Estimates for ideal, clean interfaces

When tetragonal Pt$_2$Si(112) deposited on trigonal Ta$_2$C(01$\bar{1}$1) is calculated with ML-r2SCAN+rVV10, the work of separation is 3.37 J m-2.